Bi$_2$S$_3$ [Pnma, #62]
functional: ML-r2SCAN+rVV10
directionally averaged lattice thermal conductivity κ$_l$ at 300 K for a monoisotopic composition (Peierls–Boltzmann equation, r2SCAN): 1.31 W m⁻¹ K⁻¹

monolayer h-BN on 1T-TaS2
functional: ML-r2SCAN+rVV10
W$_{ad}$ (unrelaxed): 0.28 J m-2

ZnCu2Br6O18 [P-1]
functional: ML-r2SCAN+rVV10
remark: without LO-TO splitting
top zone-centre optical mode: 917 1/cm

β-In0.25Ga1.75O3/β-AlGaO3 on β-Al0.25Ga1.75O3(−201)
functional: an ML model of a dielectric-dependent hybrid + spin-orbit coupling
remark: this method failed a lab check
ΔE$_c$ (second layer relative to the first layer): 0.92 eV